At the ML-r2SCAN meta-GGA level, a (010)-oriented surface of Gd2Zr2O7 (P-1, no. 2) shows a surface energy of 1.03 J/m².
At the ML-r2SCAN meta-GGA level, a (210)-oriented surface of MgPtP (Pnma, no. 62) shows a surface energy of 0.74 J/m².
At the ML-r2SCAN meta-GGA level, the (111) surface of DyMn12 (I4/mmm) shows a surface energy of 1.72 J/m².
According to ML-r2SCAN meta-GGA, a (100)-oriented surface of K2SrP2O6 (C2/m, no. 12) has a surface energy of 0.47 J/m².
According to ML-r2SCAN meta-GGA, a (100)-oriented surface of Cd2SrUO6 (P2_1/c, no. 14) has a surface energy of 0.88 J/m².
According to ML-r2SCAN meta-GGA, the (10-11) surface of Zr2Zn3Si (R-3m) has a surface energy of 1.72 J/m².
According to ML-r2SCAN+rVV10, a (100)-oriented surface of Cs2LiTh2ScSe7 (P2_1, no. 4) has a surface energy of 0.34 J/m².
According to ML-r2SCAN meta-GGA, a (001)-oriented surface of W2F2Se (P2/m, no. 10) has a surface energy of 0.05 J/m².
According to ML-r2SCAN+rVV10, a (0001)-oriented surface of La2C (R-3m, no. 166) has a surface energy of 0.55 J/m².
At the ML-r2SCAN meta-GGA level, a (211)-oriented surface of Y2MnGe2 (P4/mbm, no. 127) shows a surface energy of 1.28 J/m².
According to ML-DFT (PBEsol), a (211)-oriented surface of Mg2HfIn (Fm-3m, no. 225) has a surface energy of 1.16 J/m².
At the ML-r2SCAN meta-GGA level, the (111) surface of RhAl3C3 (Pnma) shows a surface energy of 1.54 J/m².